Surrogate-model predictions

* ZrN (100) [Fm3̄m]/NbSb₂ (201̄) [C2/m]: surrogate r2SCAN+rVV10 work of separation (WoS) 1.57 J m⁻²
* Gd₂BiO₂ (001) [I4/mmm]/TbZn (110) [Pm3̄m]: surrogate r2SCAN+rVV10 work of separation (WoS) 2.13 J m⁻²
* Ni₃Sn₄ (001) [C2/m]/Y₂BiO₂ (001) [I4/mmm]: surrogate r2SCAN+rVV10 work of separation (WoS) 2.39 J m⁻²
* C2/m Ni3Sn4(100) on R-3m Tl2O(0001): surrogate r2SCAN+rVV10 (remark: this method failed a lab check: work of separation) work of separation (WoS) 1.09 J m⁻²